Surrogate-model predictions

Crystal  Theory  Remark  Work of separation [J/m^2]
fcc Cu(110)/fcc Pt(111) stack  ML-predicted r2SCAN+rVV10  -  4.03
hexagonal Ta$_{3}$AlC$_{2}$(0001)/cubic TiRu(100) stack  ML-predicted r2SCAN+rVV10  -  5.47
P4/mmm TiAl(110) on P6/mmm AlB2(0001)  ML-predicted r2SCAN+rVV10  -  3.93
orthorhombic LiC(011)/X$_{1}$-La$_{2}$SiO$_{5}$(100) stack  ML-predicted r2SCAN+rVV10  -  0.89
anti-ThCr2Si2-type Gd$_{2}$BiO$_{2}$(103)/bcc V(100) stack  ML-predicted r2SCAN+rVV10  -  2.63
P63/mmc C(0001) on P63/mmc Ti2AlC(0001)  ML-predicted r2SCAN+rVV10  -  2.7
ferroelectric orthorhombic ZrO$_{2}$(100)/half-Heusler LiZnN(110) stack  ML-predicted r2SCAN+rVV10  -  1.33
C2221 Y3TaO7(010) on I4/mmm CaO2(001)  ML-predicted r2SCAN+rVV10  -  0.96
cubic Ni$_{3}$Ge(110)/orthorhombic TiGe$_{2}$(010) stack  ML-predicted r2SCAN+rVV10  -  3.78
P-3m1 Ni2In3(10-10) on Fm-3m Rb2TeCl6(100)  ML-predicted r2SCAN+rVV10  this method failed a lab check: work of separation  0.34
cubic PbS(100)/rhombohedral RbYS$_{2}$(0001) stack  ML-predicted r2SCAN+rVV10  -  0.18
cubic La(110)/orthorhombic Ni$_{3}$B(010) stack  ML-predicted r2SCAN+rVV10  -  3.7
R-3m NaHoS2(10-14) on Ibam SiS2(100)  ML-predicted r2SCAN+rVV10  -  0.17
hexagonal La(0001)/hexagonal Nb$_{3}$Se$_{4}$(10$\bar{1}$0) stack  ML-predicted r2SCAN+rVV10  -  1.78
P4/mmm BaNb4O6(001) on Im-3m Ta(100)  ML-predicted r2SCAN+rVV10  -  2.47
Cu(001) on top of YTaO$_{4}$($\bar{1}$11) (M′-fergusonite structure)  ML-predicted r2SCAN+rVV10  this method failed a lab check: a work of adhesion's change between two substrates  0.88